amorphous 49Al₂O₃·31Sc₂O₃·20La₂O₃ by ML-r²SCAN+rVV10 (remark: a learned potential made the glass) -> density 4.16 g/cm³